# A fitted model's guesses

When fcc Al(100) on orthorhombic ScAlN2(110) [wurtzite (10-10)] is calculated with ML-r2SCAN+rVV10 with HSE06 band edges (remark: this method failed a lab check), the n-type SBH is 1.4 eV.